Machine-learning estimates, not calculations

1. tin selenide (010) (Cmcm) on top of tetragonal zirconium germanate (001): estimated r²SCAN+rVV10 work of separation 0.35 J/m²
2. TiAl(101) on MgSiN2(100) (β-NaFeO2 structure): estimated r²SCAN+rVV10 (remark: this method failed its lab check) work of separation 2.6 J/m²
3. hexagonal titanium silicon carbide (0001) on top of orthorhombic hafnium digermanide (010): estimated r²SCAN+rVV10 work of separation 4.63 J/m²
4. orthorhombic calcium zirconate (010) on top of trigonal SrMg₂Bi₂ (0001): estimated r²SCAN+rVV10 work of separation 1.26 J/m²
5. cubic nickel monoaluminide (110) on top of cubic SrPd₂ (100): estimated r²SCAN+rVV10 work of separation 2.61 J/m²
6. monoclinic Pd₇Se₂ (001) on top of hexagonal molybdenum disulfide (0001): estimated r²SCAN+rVV10 (remark: this method failed a lab check: work of separation) work of separation 0.74 J/m²
7. hexagonal indium nitride (101̄0) on top of rhombohedral aluminum fluoride (011̄2): estimated r²SCAN+rVV10 work of separation 0.43 J/m²
8. monoclinic hafnium tritelluride (001) on top of monoclinic Pd₇Se₂ (001): estimated r²SCAN+rVV10 work of separation 1.14 J/m²
9. cubic silver (110) on top of monoclinic neodymium diselenide (100): estimated r²SCAN+rVV10 (remark: this method failed a lab check: work of separation) work of separation 1.04 J/m²
10. Pmmn Ag3Sn(100) on I4/m CsAgO(100): estimated r²SCAN+rVV10 (remark: this method failed a lab check: work of separation) work of separation 0.59 J/m²
11. trigonal nickel ditelluride (0001) on top of orthorhombic SrSn (010): estimated r²SCAN+rVV10 work of separation 1.03 J/m²
12. P63/mmc Mg(10-11) on I-42d SiO2(101): estimated r²SCAN+rVV10 (remark: this method failed a lab check: work of separation) work of separation 2.18 J/m²
13. titanium (0001) deposited on lanthanum oxybromide (001): estimated r²SCAN+rVV10 (remark: this method failed a lab check: a work of adhesion's change between two substrates) work of separation 0.76 J/m²
14. cubic yttrium dihydride (111) on top of orthorhombic scandium monosilicide (111): estimated r²SCAN+rVV10 work of separation 1.7 J/m²
15. tin (100) deposited on indium tantalate (010): estimated r²SCAN+rVV10 (remark: this method failed a lab check: a work of adhesion's change between two substrates) work of separation 0.82 J/m²
16. tetragonal protactinium (101) on top of orthorhombic barium germanate (001): estimated r²SCAN+rVV10 (remark: this method failed a lab check: work of separation) work of separation 1.41 J/m²
17. tetragonal Y₂BiO₂ (001) on top of orthorhombic Ir₂Si (010): estimated r²SCAN+rVV10 work of separation 3.24 J/m²
18. 4H silicon carbide (112̄0) on top of cubic Sr₃BiN (100): estimated r²SCAN+rVV10 work of separation 1.86 J/m²
19. F-43m BN(110) on I-42m Cu2ZnGeS4(110): estimated r²SCAN+rVV10 work of separation 0.68 J/m²
20. cubic rhodium silicide (111) on top of tetragonal lutetium phosphate (100): estimated r²SCAN+rVV10 (remark: this method failed a lab check: work of separation) work of separation 0.77 J/m²
21. hexagonal niobium nitride (101̄2) on top of tetragonal hafnium silicate (110): estimated r²SCAN+rVV10 (remark: this method failed a lab check: work of separation) work of separation 2.22 J/m²
22. cubic niobium nitride (100) on top of hexagonal terbium (0001): estimated r²SCAN+rVV10 work of separation 2.72 J/m²
23. orthorhombic silver thioarsenate (010) on top of orthorhombic Cu₂HgSiS₄ (010): estimated r²SCAN+rVV10 work of separation 0.71 J/m²
24. hexagonal vanadium aluminum carbide (0001) on top of monoclinic Ba₂ZnO₃ (010): estimated r²SCAN+rVV10 (remark: this method failed a lab check: work of separation) work of separation 1.17 J/m²
25. Pmmn CuTe(001) on P213 RhSi(111): estimated r²SCAN+rVV10 work of separation 1.32 J/m²
26. orthorhombic Ba₃GeO (010) on top of orthorhombic Cd₂GeAs₄ (001): estimated r²SCAN+rVV10 work of separation 1.03 J/m²
27. P-3m1 HfS2(0001) on F-43m YNiSb(110): estimated r²SCAN+rVV10 work of separation 0.97 J/m²
28. rhombohedral Mo₃Te₄ (101̄1) on top of orthorhombic zirconium monogermanide (010): estimated r²SCAN+rVV10 work of separation 1.35 J/m²
29. monoclinic hafnium tritelluride (001) on top of hexagonal AlTi₄N₃ (0001): estimated r²SCAN+rVV10 work of separation 2.46 J/m²
30. tetragonal iron platinum (001) on top of cubic silicon (100): estimated r²SCAN+rVV10 (remark: this method failed a lab check: work of separation) work of separation 4.88 J/m²
31. monoclinic titanium monoxide (001) on top of rhombohedral RbTmS₂ (101̄4): estimated r²SCAN+rVV10 (remark: this method failed a lab check: work of separation) work of separation 1.64 J/m²
32. cubic sodium selenide (111) on top of orthorhombic Ag₂BaSnSe₄ (010): estimated r²SCAN+rVV10 work of separation 0.22 J/m²